Surrogate-model predictions

Formula, Method, Remark, Result
Ca(001) on N-ended Ti3AlN(111) (antiperovskite structure), ML-estimated r2SCAN+rVV10, "this method has passed no lab check, and failed one on pairs that react", work of interfacial separation per unit area 2 J m-2
P4/mmm FePt(001) on P4/nmm AcOBr(001), ML-estimated r2SCAN+rVV10, this method failed a lab check: work of separation, interface separation energy 0.7 J m-2
Au(110) on top of WC(11-20), ML-estimated r2SCAN+rVV10, -, interface separation energy 3 J m-2
BaBiO3(10-1) on top of PtO2(010), ML-estimated r2SCAN+rVV10, -, interface separation energy 1.9 J m-2